Approximate values from a learned model for materials that may not exist (not first-principles results):

[ML-HSE] CuMnSe (I-42m): electronic permittivity = 8.2
[ML-HSE] V2LaSr3O8 (Amm2): electronic permittivity = 5.28
[ML-r²SCAN] Zn7TiRa7K4O18 (P21/m): electronic permittivity = 3.71
[ML-r²SCAN] Al4BeS7 (C2): electronic permittivity by r2SCAN = 4.64
[ML-r²SCAN] Gd2BiO3Cl3 (P21/m): electronic permittivity by r2SCAN = 4.16
[ML-r²SCAN] Sr4ScAlSb2O10 (I-4): electronic permittivity = 4.12
[ML-r²SCAN] ZnSr2O3 (C2/c): electronic permittivity = 3.70
[ML-HSE] zinc tetrafluoroborate (C2/c): electronic permittivity = 1.86
[ML-HSE] CuK2O2 (I4/mmm): electronic permittivity = 2.88
[ML-r2SCAN+U and HSE06] SrCo(SO4)2 (C2/m): electronic permittivity = 2.60
[ML-r²SCAN] BeCu2GeSeS3 (Cm): electronic permittivity = 8.4
[ML-r²SCAN] AgYSeTe (P21): electronic permittivity = 9.1
[ML-HSE] VNa6Sb9Te6S4 (Pnma): electronic permittivity = 11.0
[ML-HSE] Al2InAg3Se6 (I-4): electronic permittivity = 6.20
[ML-HSE] CrSbS4 (Cmmm): electronic permittivity = 8.1
[ML-r2SCAN+U and HSE06] CrMgCsF6 (P312): electronic permittivity = 2.01